formula; theory; remark; formation energy [eV atom⁻¹]
amorphous Ge34As26Te29Se11; ML-r²SCAN+D3; a learned potential made the glass; 0.05
amorphous germanium magnesium aluminum oxynitride (Mg/(Ge+Mg+Al) = 0.22, Al/(Ge+Mg+Al) = 0.07, N/(N+O) = 0.29); ML-r²SCAN; a learned potential made the glass; -1.84
amorphous Se76Ta24 oxide; ML-r²SCAN; a learned potential made the glass; -1.84
a-Se0.37As0.3Te0.17Sb0.16; ML-r²SCAN+D3; a learned potential made the glass; -0.02